formula  symmetry  functional  remark  result
CrHSe2  R3m  ML-DFT (r2SCAN)  -  r2SCAN band gap without spin-orbit coupling 1.10 eV
Y2ThSi  Pnma, no. 62  ML-DFT (r2SCAN)  -  DOS at the Fermi level 0.71 per eV per atom
NiIr2Ga3  P4/mmm  ML-DFT (r2SCAN)  -  imaginary dielectric function ε2 (interband only) at 1.25 eV 22.4
LaZn6Cd3Cu8Au2  P-4m2, no. 115  ML-DFT (r2SCAN)  -  energy width ΔE of the hyperbolic window 0.000 eV
YTiCu4  Pmma  ML-DFT (r2SCAN)  -  reflectivity at the bottom of the spectral dip 45.2 %
Hf(HPO4)2  I41cd, no. 110  ML-DFT (r2SCAN)  -  rate of change of the band gap with pressure 51 meV/GPa
LaTa4GaNi2  P21/m, no. 11  ML-r2SCAN+rVV10  -  E_coh per atom 6.47 eV/atom
Ca10V3O12(SbO4)3F2  P-6, no. 174  ML-DFT (r2SCAN)  -  effective hole mass along the crystallographic c axis 11.4 m₀
borcarite Ca4Mg[B4O6(OH)6](CO3)2  -  ML-r2SCAN+rVV10 shifted to the HSE06 gap  -  optical anisotropy Δn (589 nm) 0.063
Sc8AlW9C5  I4/m  ML-DFT (r2SCAN)  -  resistivity × MFP along the best axis 16.6 ×10⁻¹⁶ Ω m²
BaCo2Ni3P6  I4/mmm, no. 139  ML-DFT (r2SCAN)  probably metallic, and in good metals electrons carry most of the heat  minimum lattice contribution to the thermal conductivity 1.22 W/m·K
Ca3Zr2HfN6  C2/m, no. 12  ML-DFT (r2SCAN)  -  minimum lattice contribution to the thermal conductivity 1.74 W/m·K
Co(0001)/MoSi2(110) interface  -  ML-r2SCAN+rVV10  -  interfacial spacing d 2.06 angstrom
Si2GaBi2  P3m1  ML-r2SCAN+rVV10  -  elastic tensor component C12 37 GPa
KLiCoCl5  P1, no. 1  ML-r2SCAN+U  -  largest sphere-integrated spin magnetisation 2.96 μ_B
V4CoSb2P6O25  P21, no. 4  ML-r2SCAN+U  -  valence-band density-of-states effective mass 9.9 m₀